Surrogate-model predictions (not first-principles results)

Calculations on the InxGa1−xSb (x = 0.125)/CdS1−xSex (x = 0.5625) heterojunction, pseudomorphic on InP(001) with ML-HSE06 + SOC (remark: this method failed a lab check) yield a conduction-band edge of CdS0.4375Se0.5625 above that of In0.125Ga0.875Sb of -0.75 eV. Calculations on the HgxCd1−xS (x = 0.4375)/In0.9375Ga0.0625As0.3125P0.6875 heterojunction, pseudomorphic on InP(001) with ML-HSE06 + SOC (remark: this method failed a lab check) yield a conduction-band edge of In0.9375Ga0.0625As0.3125P0.6875 above that of Hg0.4375Cd0.5625S of 0.47 eV. With ML-HSE06 + SOC, we obtain for the Si/InxAl1−xAs (x = 0.375) heterojunction, pseudomorphic on In0.125Al0.25Ga0.625As(110) (remark: this method failed a lab check) a conduction-band edge of In0.375Al0.625As above that of Si of 0.61 eV. Calculations on the In0.6875Ga0.3125As0.875Sb0.125/GaAs1−xSbx (x = 0.9375) heterojunction, pseudomorphic on In0.75Al0.25As(001) with ML-HSE06 + SOC (remark: this method failed a lab check) yield a conduction-band edge of GaAs0.0625Sb0.9375 above that of In0.6875Ga0.3125As0.875Sb0.125 of 0.86 eV.